Estimated by a model fitted to DFT

- I4/mmm WSi2(110) on Fm-3m ScB12(111): ML-r²SCAN+rVV10 work of separation W_sep 4.35 J m⁻²